# Estimates from a network trained on simulations for known or invented materials (not first-principles results)

Compound; Symmetry; Case; Functional; Remark; Result
MgBr2; I41/acd; at 300 K; ML-r2SCAN+rVV10; -; kL (no isotope scattering) 1.76 W/mK
MgAsTe₂; No. 15; temperature: 300; ML-r²SCAN; -; r2SCAN-BTE orientationally averaged lattice thermal conductivity at room temperature in the isotopically pure limit 1.14 W/mK
AlP₀.₃₇₅As₀.₆₂₅/Al₀.₈₇₅Ga₀.₁₂₅As₀.₇₅Sb₀.₂₅ interface on a (110) GaAs substrate; -; -; ML-HSE06 with spin–orbit coupling; this method failed a lab check; conduction-band offset (Al₀.₈₇₅Ga₀.₁₂₅As₀.₇₅Sb₀.₂₅ minus AlAs₀.₆₂₅P₀.₃₇₅) 0.03 eV
GeSn3; Pnma; -; ML-r²SCAN; -; plasma frequency ωp 2.32 eV
Al₂BeP₂S; No. 31; -; ML-HSEsol; -; E_form -0.83 eV per atom
In₂Rh₂PtTi; No. 187; -; ML-r²SCAN; -; bulk modulus K 169 GPa
ordered In₁.₅Ga₀.₅O₃; No. 206; gallium self-interstitial (Gaᵢ); ML-r2SCAN with HSE06 band edges; further charges may be stable; (0/+) donor level above the valence band 2.70 eV
Zn₆Pt₄La; No. 187; -; ML-r²SCAN; -; resistivity ρ at 300 K 22.1 μΩ cm
a-SnO₂-MgO-In₂O₃ (42.3 mol% MgO and 14.3 mol% In₂O₃, balance SnO₂); -; -; ML-r2SCAN+rVV10; a learned potential made the glass; energy of formation ΔEf -2.11 eV per atom
a-Y₀.₇La₀.₃O₁.₀₉N₀.₂₇ in contact with GaSb; -; -; ML-r2SCAN with hybrid band edges; "a learned potential made the glass; this method failed a lab check"; conduction band offset (Y₀.₇La₀.₃O₁.₀₉N₀.₂₇ relative to GaSb) 1.61 eV
Hf2ZrSc12In3Cu; Cmcm; -; ML-r²SCAN; -; G-modulus 41.6 GPa
CaLuV2O6; P21; -; ML-r2SCAN+U; without LO-TO splitting; highest Γ-point phonon frequency 719 cm⁻¹
PtLu₃C; No. 22; -; ML-r²SCAN; -; E_form -0.83 eV per atom
Ge₅CaCl₁₂; No. 12; -; ML-r2SCAN+U+rVV10; -; hole effective mass 2.87 m0
Ni₂CaSc; No. 123; -; ML-r²SCAN; -; resistivity ρ at 300 K 8.4 μΩ cm
GaPdIrHf; No. 119; -; ML-r²SCAN; -; G-modulus 61 GPa
Ca₃K₂I₈; No. 12; -; ML-HSE06; -; clamped-ion dielectric permittivity ε(∞) 3.00
Pd (111)/CrB-type TaB (111) interface; -; -; ML-r2SCAN+rVV10; this method failed a lab check; ideal work of separation (W_sep) 4.68 J m-2
CdCaGeS₄; No. 40; -; ML-r2SCAN+rVV10; -; static k value 11.5
InP₀.₁₈₇₅As₀.₈₁₂₅/Zn₀.₆₂₅Cd₀.₃₁₂₅Mg₀.₀₆₂₅Se interface on a (001) CdS₀.₇₅Se₀.₂₅ substrate; -; -; ML-HSE06 with spin–orbit coupling; this method failed a lab check; conduction-band offset (Zn₀.₆₂₅Cd₀.₃₁₂₅Mg₀.₀₆₂₅Se minus InAs₀.₈₁₂₅P₀.₁₈₇₅) 0.50 eV
amorphous MgO-doped HfO₂ (5 mol% MgO); -; -; ML-r2SCAN+rVV10; a learned potential made the glass; energy of formation ΔEf -3.70 eV per atom
a-Al₂O₃-SrO-TiO₂ (35.6 mol% SrO and 16.3 mol% TiO₂, balance Al₂O₃); -; -; ML-r2SCAN with HSE06's shift; "a learned potential made the glass; this method failed a lab check"; predicted optical band gap Eg from the Tauc plot 4.74 eV
PbSeS; P21/c; -; ML-r2SCAN+rVV10; -; r2SCAN-BTE orientationally averaged lattice thermal conductivity at room temperature in the isotopically pure limit 0.72 W/mK
a-ZrO₂/BiRu interface; -; -; ML-r²SCAN; "a learned potential made the glass; this method failed a lab check"; effective work function of the metal on the dielectric 4.34 eV
PbP₆N₁₂H₄ (20-3); No. 8; -; an ML model of the study of adsorption in HSE06+D4 (starting from r2SCAN's structures); -; E_ads of CO (HSE06+D4) -1.17 eV
GeNb₅WBi (010); No. 25; -; ML-r²SCAN; -; specific surface energy 2.00 J m-2
Bi₂O₂Te; No. 139; lead replacing bismuth (Pb_Bi); an ML model of the study of a defect (r2SCAN, against HSE06's band edges); further charges may be stable; energy of formation of the defect with the Fermi energy at the gap centre, in the growth limit that favours it 0.27 eV
OsAl₂H₄ (310); No. 63; -; ML-r2SCAN+rVV10; -; specific surface energy 0.87 J m-2
Cd₇Hg₈ZnO₁₆ (31-1); No. 12; -; ML-r²SCAN; -; valence band maximum below the vacuum level 5.22 eV
Pt₂PrSi (100); No. 62; -; an ML model of the study of adsorption in HSE06 (starting from r2SCAN's structures); -; oxygen adsorption energy calculated with the HSE06 hybrid functional -0.97 eV
Na2BaSiSe4; I-42m; (001) surface; ML-r2SCAN+rVV10; -; specific surface energy 0.50 J m-2
Ga₃Al₂KN₈; No. 36; -; ML-GW (G₀W₀@r2SCAN); -; predicted bandgap energy 4.30 eV